# Predictions of a model fitted to DFT for possibly hypothetical materials (not simulated directly)

crystal  space group  theory  result
strontium orthostannate (Sr2SnO4)  Cmce  ML-DFT-r2SCAN  electronic permittivity by r2SCAN 3.62
Gd3Y3In2O12  I-43m  ML-r2SCAN and HSE06  electronic permittivity 3.85
MgInSiN3  P21  ML-DFT-r2SCAN  electronic permittivity by r2SCAN 4.86
CaGa10O16  R3m  ML-DFT-r2SCAN  electronic permittivity by r2SCAN 3.74
SrH(OH)  P4/nmm  ML-DFT-r2SCAN  electronic permittivity 3.12
Sr2Al(SiO3)F5  P21/c  ML-DFT-HSE06  electronic permittivity 2.34
K2SmF5  Pnma  ML-DFT-HSE06  electronic permittivity 2.09
BaAl2SiSe6  P1  ML-HSE06, on the structure from r2SCANh  electronic permittivity in HSE06 5.38
Be3ZnCd4S5O3  P21  ML-DFT-HSE06  electronic permittivity 4.73
Sr2Fe2OTe2F2  I4/mmm  ML-r2SCAN and HSE06  electronic permittivity 5.32
sodium perchlorate (NaClO4)  Pnma  ML-DFT-HSE06  electronic permittivity 2.17
C13H14O6  P-1  ML-DFT-r2SCAN  electronic permittivity 2.82
O4S3  P1  ML-DFT-r2SCAN  electronic permittivity by r2SCAN 3.18
zirconium pyrophosphate (ZrP2O7)  Pnnm  ML-DFT-HSE06  electronic permittivity 2.60
Ca3SrSb2O9  P-1  ML-DFT-HSE06  electronic permittivity 3.41
BaYAuTeSe2  Cmcm  ML-DFT-HSE06  electronic permittivity 7.20
Ag2GeS3  Cc  ML-DFT-r2SCAN  electronic permittivity 7.37
Al6VTaS8  P2/c  ML-DFT-HSE06  electronic permittivity 7.48
Pb7Bi2F20  C2/m  ML-DFT-r2SCAN  electronic permittivity 3.35
Rb2AgSb  R-3c  ML-DFT-HSE06  electronic permittivity 5.88
Sn5Br6O4  Fmmm  ML-r2SCAN+U+rVV10 and HSE06  electronic permittivity 4.75
Na2SnGe3H12N10  R-3  ML-DFT-r2SCAN  electronic permittivity 3.22
Ba5Sn3O12F  P63/m  ML-DFT-HSE06  electronic permittivity 3.33
Ba2Zr7Si7P10N10  Pc  ML-DFT-r2SCAN  electronic permittivity 10.4